Output of a DFT surrogate for real and hypothetical materials (not calculations):

ML-DD-RSH-CAM run on LiCd2AlO4 (I-42m), Li on Cd's site (remark: further charges may be stable) finished: charge-state transition level (+1/0) referenced to the VBM = 1.08 eV
ML-DD-RSH-CAM run on InAlN₂ (I-42d, No. 122), hydrogen interstitial (Hᵢ) (remark: further charges may be stable) finished: charge-state transition level (+1/0) referenced to the VBM = 2.88 eV
ML-r2SCAN with HSE06 band edges run on GaAs (P6₃mc, No. 186), silicon-on-gallium substitution (Si_Ga) (remark: further charges may be stable) finished: charge-state transition level (+1/0) referenced to the VBM = 1.33 eV
ML-HSE06 run on Na₂HgGeTe₂S₂ (C2, No. 5), phosphorus-on-sulfur substitution (P_S) (remark: further charges may be stable) finished: charge-state transition level (+1/0) referenced to the VBM = 0.49 eV